Estimated by a model fitted to DFT

Task: estimate the estimated HSE06 result for the lithium–lithium complex (Li_i–Li_i) in monoclinic hafnium oxide (#14) (remark: shallow levels aren't counted).
Answer: transition level above valence band (+2/0) 4.99 eV

Task: estimate the surrogate HSE06 result for the fluorine–lithium complex (F_i–Li_i) in silicon (Si).
Answer: binding energy (positive if they attract) (between neutral defects) 1.57 eV

Q: What does surrogate HSE06 give for Te migration by the interstitial mechanism in Al2O3 (R-3c) (corundum, charge 0)?
A: The migration barrier is 1.7 eV.

Q: What does estimated r2SCAN give for Va_O-mediated As_O diffusion in lanthanum oxide (La2O3) (#164) (hexagonal, 1- charge state)?
A: The migration barrier is 2.84 eV.

Task: estimate the surrogate r2SCAN result for Mo_i diffusion in zinc oxide (ZnO) (2+ charge state).
Answer: migration barrier 1.09 eV

Q: What does ML-predicted HSE06 give for the iron–zirconium complex (Fe_Ga–Zr_Ga) in gallium arsenide (GaAs) (remark: shallow levels aren't counted)?
A: The transition level above valence band (+1/0) is 0.21 eV.

Q: What does ML-r2SCAN give for Va_N-mediated Al_N diffusion in tantalum nitride (TaN) (#187) (WC-type)?
A: The migration barrier is 5.01 eV.

Q: What does ML-HSE06 give for the magnesium–sulfur complex (Mg_Zr–S_O) in monoclinic zirconia (remark: shallow levels aren't counted)?
A: The transition level below conduction band (0/-2) is 2.68 eV.

Q: What does ML-estimated HSE06 give for the tellurium–beryllium complex (Te_N–Be_i) in gallium nitride (GaN) (remark: shallow levels aren't counted)?
A: The transition level above valence band (+3/+1) is 2.82 eV.

Q: What does ML-predicted HSE06 give for the scandium–zirconium complex (Sc_Al–Zr_Al) in aluminum nitride (AlN) (remark: shallow levels aren't counted)?
A: The transition level above valence band (+1/0) is 4.26 eV.

Task: estimate the ML-predicted HSE06 result for the magnesium–yttrium complex (Mg_In–Y_In) in indium phosphide (InP).
Answer: binding energy (positive if they attract) (Mg_In(-1) + Y_In(0) → Mg_In–Y_In(-1)) 0 eV

Q: What does ML-predicted HSE06 give for nitrogen replacing oxygen neighboring interstitial vanadium in alpha-beryllium oxide?
A: The binding energy (positive if they attract) (N_O(-1) + vanadium_i(-1) → N_O–vanadium_i(-2)) is 0.07 eV.

Task: estimate the ML-predicted r2SCAN result for Va_Ge-mediated Cd_Ge diffusion in germanium (Ge) (neutral charge state).
Answer: migration barrier 1.2 eV

Q: What does ML-HSE06 give for the cadmium–scandium complex (Cd_In–Sc_In) in IGZO (InGaZnO4) (#10) (alloy in an ordered configuration)?
A: The binding energy (positive if they attract) (between neutral defects) is 0.12 eV.

Q: What does ML-HSE06 give for W_i diffusion in cadmium telluride (CdTe) (1+ charge state)?
A: The migration barrier is 0.71 eV.

Q: What does ML-estimated r2SCAN give for Lu migration by the vacancy mechanism in SiC (P63mc) (4H, on Si's site, paired with a vacancy of Si, charge -1)?
A: The migration barrier is 4.13 eV.

Q: What does surrogate HSE06 give for W on Al's site next to Zr on La's site in rhombohedral LaAlO3 (R-3c) (remark: shallow levels aren't counted)?
A: The transition level above valence band (+4/+3) is 2.83 eV.

Task: estimate the ML-predicted HSE06 result for the nitrogen–antimony complex (N_O–Sb_Ga) in monoclinic gallium oxide.
Answer: binding energy (positive if they attract) (N_O(-1) + Sb_Ga(+2) → N_O–Sb_Ga(+1)) 1.64 eV

Task: estimate the estimated HSE06 result for the beryllium–yttrium complex (Be_W–Y_W) in 2H-tungsten disulfide (remark: shallow levels aren't counted).
Answer: transition level below conduction band (0/-1) 1.14 eV

Q: What does ML-r2SCAN give for Va_O-mediated Br_O diffusion in germanium dioxide (GeO2) (#152) (α-quartz, 1+ charge state)?
A: The migration barrier is 3.43 eV.

Q: What does ML-predicted HSE06 give for As on In's site next to interstitial H in bixbyite In2O3 (Ia-3)?
A: The binding energy (positive if they attract) (As_In(0) + H_i(+1) → As_In–H_i(+1)) is 0.76 eV.

Q: What does ML-HSE06 give for the iron–tungsten complex (Fe_Hf–W_Hf) in HZO (HfZrO4) (#7) (alloy in an ordered configuration) (remark: shallow levels aren't counted)?
A: The transition level above valence band (+3/+2) is 0.43 eV.

Q: What does surrogate HSE06 give for Zn on Sn's site next to interstitial Li in alpha-SnO (P4/nmm)?
A: The binding energy (positive if they attract) (Fermi level at the valence band's top) is 0.24 eV.

Q: What does surrogate HSE06 give for Ag migration by the interstitial mechanism in C (Fd-3m) (diamond-cubic, charge +1)?
A: The migration barrier is 0.78 eV.